{"compound": "AgIn2LaAs2S2", "space_group": "P-4m2, No. 115", "method": "ML-G0W0 with spin-orbit coupling", "predicted E_gap [eV]": 0.85}
{"compound": "CoMnFeS4", "space_group": "P4_122, No. 91", "method": "ML-r2SCAN meta-GGA", "unscreened plasma frequency [eV]": 1.42}